These calculated values have been blurred a little, so none is exact

Compound & Symmetry & System & Method & Remark & Result \\
\hline
m-HfO2 & - & Al_Hf substitutional defect as a nearest neighbour of Ca substituting for Hf & approximate HSE06 & the host may rearrange around Al_Hf–Ca_Hf(-1) & E_C − ε(-1/-3) 3.73 eV \\
monoclinic ZrO2 & P21/c & interstitial F paired with Hf substituting for Zr at nearest-neighbour distance & approximate HSE06 & Hf_Zr–F_i can rearrange into a lower defect & transition level below conduction band (0/-1) 3.79 eV \\